Estimated by a model fitted to DFT

## α-Al2O3 (R-3c), single P atom replacing O as a nearest neighbour of Ti at a site normally held by Al
ML-predicted HSE06 results
neutral binding energy: 1.96 eV

## monoclinic HfO2 (P21/c), F on O's site next to interstitial Li
surrogate HSE06 results
binding energy (attraction positive) for F_O(+1) + Li_i(-1) → F_O–Li_i(0): 0.62 eV

## zinc-blende ZnS, F at a S site next to a Mn atom at an interstitial site
ML-predicted HSE06 results
binding energy, neutral complex from neutral partners: 1.83 eV

## C, Ga on interstitial sites [+3], diamond-cubic
estimated HSE06 results
migration barrier: 2.26 eV

## 3C-SiC, Al on Si's site next to interstitial Cu
estimated HSE06 results
binding energy of the pair in charge state 0: 0.87 eV

## diamond cubic Si (Fd-3m), nearest-neighbour configuration of a single N interstitial and Si at an interstitial site
ML-HSE06 results
remark: shallow levels aren't counted
ε(+1/-1) − E_V: 1.09 eV

## fluorite CeO2, vacancy of Ce next to interstitial Na
ML-predicted HSE06 results
remark: shallow levels aren't counted
transition level above valence band (-1/-3): 1.46 eV

## wurtzite GaN, I_int carrying total charge +3
ML-estimated r2SCAN results
migration barrier: 1.4 eV

## SiGe, ordered as zinc blende (the real alloy is random), beryllium atom occupying a silicon site paired with a Si_i interstitial
ML-HSE06 results
remark: shallow levels aren't counted
ε(+1/0) above the valence band maximum: 0.1 eV

## Ge (Fd-3m), Mn_int carrying total charge +1, diamond-cubic
ML-HSE06 results
kinetic barrier to long-range diffusion: 0.37 eV

## w-AlN, Ta on the Al sublattice in the first coordination shell of a single O atom replacing N
ML-estimated HSE06 results
binding energy, neutral complex from neutral partners: 1.48 eV

## Y3Al5O12 (Ia-3d), +3 state of La_i, garnet
ML-estimated r2SCAN results
migration barrier: 1.76 eV

## wurtzite BeO (P63mc), nearest-neighbor pair of substitutional Ge on the Be sublattice and C in place of one Be atom
ML-HSE06 results
energy released by the reaction C_Be(0) + Ge_Be(0) → C_Be–Ge_Be(0): 1.42 eV

## zinc-blende BAs, Si on As's site next to Zn on B's site
estimated HSE06 results
binding energy at E_F = the valence band's top: 0.86 eV

## β-Ga2O3, complex of La in place of one Ga atom and Sc in place of one Ga atom
ML-predicted HSE06 results
complex binding energy with E_F at the host's own trapped hole's level: 0.11 eV

## anatase (TiO2), P_Ti substitution next to the O vacancy
ML-estimated HSE06 results
binding energy (positive if they attract) (Fermi level at mid-gap): 0.21 eV

## zircon, ZrSiO4, nearest-neighbour configuration of W on the Zr sublattice and the Sc_Zr substitutional defect
surrogate HSE06 results
binding energy of the pair in charge state -2: -0.25 eV

## zinc-blende CdTe, 1NN complex of Ag on the Cd sublattice with Sn at a site normally held by Cd
ML-predicted HSE06 results
remark: shallow levels aren't counted
+1/-1 charge-state transition energy above the VBM: 1.18 eV

## sinoite (Si2N2O), Sn in place of one Si atom next to a V_N vacancy
ML-predicted HSE06 results
remark: shallow levels aren't counted
E(0/-1) − E_VBM: 3.21 eV

## wurtzite ZnO, Be occupying one Zn site directly beside Ga substituting for Zn
ML-estimated HSE06 results
fixed-charge binding energy for Be_Zn(0) + Ga_Zn(+1) → Be_Zn–Ga_Zn(+1): -0.01 eV

## tetragonal GeO2, As on Ge's site next to Mg on Ge's site
ML-predicted HSE06 results
binding energy with the Fermi level at the conduction band's bottom: 0.79 eV

## zinc-blende GaSb, P occupying one Ga site adjacent to W on the Ga sublattice
ML-estimated HSE06 results
binding energy of the complex formed via P_Ga(+2) + W_Ga(0) → P_Ga–W_Ga(+2): 0.13 eV

## WS2 (P63/mmc), Lu migration by the interstitial mechanism, bulk 2H, charge +1
estimated r2SCAN results
kinetic barrier to long-range diffusion: 1.61 eV

## h-BN (P63/mmc), nearest-neighbour pair of one Ga atom in place of a host B atom and P substituting for B
ML-HSE06 results
remark: shallow levels aren't counted
ε(0/-1) referenced to the valence band edge: 4.79 eV

## alpha-quartz SiO2 (P3221), Nb on Si's site next to a vacancy of Si
ML-estimated HSE06 results
remark: shallow levels aren't counted
ε(0/-1) measured down from the conduction band edge: 3.81 eV

## HfZrO4 (Pc), 0 state of Ar in interstitial configuration, ordered ferroelectric
ML-estimated r2SCAN results
migration enthalpy: 1.48 eV

## tetragonal ZrO<sub>2</sub> (P4<sub>2</sub>/nmc, No. 137), migration of the vanadium interstitial, q = +1
surrogate r2SCAN results
migration barrier: 2.06 eV

## bixbyite Sc2O3, Al on Sc's site next to C on O's site
surrogate HSE06 results
stabilization energy of the pair in Al_Sc(0) + C_O(-1) → Al_Sc–C_O(-1): 0.59 eV

## Cu2O (Pn-3m), P_Cu-Sn_Cu complex
ML-predicted HSE06 results
binding energy (positive if they attract) (P_Cu(+1) + Sn_Cu(+1) → P_Cu–Sn_Cu(+2)): -0.25 eV

## zinc-blende GaP, Ta_Ga-Co_i complex
ML-estimated HSE06 results
binding energy (positive if they attract) (Ta_Ga(0) + Co_i(+1) → Ta_Ga–Co_i(+1)): 0.47 eV

## zinc-blende ZnSe, carbon atom occupying a selenium site next to a zinc vacancy
ML-estimated HSE06 results
binding energy for all-neutral constituents: 1.66 eV

## InGaZnO4 (P2/m), B on the In sublattice as a nearest neighbour of Mn at a site normally held by In, an ordered alloy
surrogate HSE06 results
remark: shallow levels aren't counted
E(+1/0) − E_VBM: 1.03 eV